Calculated results with some random noise added

When the N_O-Sr_Hf pair in monoclinic HfO2 is calculated with approximate HSE06, the energy of the +3/+2 transition below the conduction band bottom is 4.23 eV. We ran approximate HSE06 on the 1NN complex of O on the N sublattice with S substituting for N in wurtzite AlN and found that its position of the +2/0 level above the VBM is 4.62 eV. We ran approximate r2SCAN on interstitial Sn atoms in charge state +2 in BN (P63/mmc) (hexagonal) and found that its migration enthalpy (within the (0 0 1) plane) is 0.52 eV. We ran approximate HSE06 on Hf on Si's site next to Hf on Si's site in α-quartz SiO2 and found that its charge-neutral pair binding energy is -0.31 eV. We ran approximate HSE06 on F at an interstitial site adjacent to the Si vacancy in 4H-SiC (remark: v_Si–F_i(+1) can rearrange into a lower defect; v_Si–F_i can rearrange into a lower defect) and found that its transition level above valence band (+1/0) is -0.13 eV. When the Ta_Zr-Y_Zr complex in monoclinic ZrO2 is calculated with approximate HSE06, the binding energy (Fermi level at the conduction band's bottom) is -0.07 eV. We ran approximate HSE06 on Y substituting for Al and a single Al vacancy on neighbouring sites in alpha-Al2O3 (R-3c) (remark: Y_Al–v_Al can rearrange into a lower defect; v_Al can rearrange into a lower defect) and found that its binding energy in the neutral charge state is 0.79 eV. When the La_Zr-W_Hf complex in HfZrO4 (Pc) (an ordered alloy) is calculated with approximate HSE06 (remark: La_Zr–W_Hf(-7) may not be converged; some electrons of La_Zr–W_Hf(-7) may be the host's own; the host may rearrange around La_Zr–W_Hf(-7); some electrons of W_Hf(-6) may be the host's own; W_Hf(-6) may not be converged; the host may rearrange around W_Hf(-6)), the binding energy at E_F = the conduction band's bottom is -0.41 eV.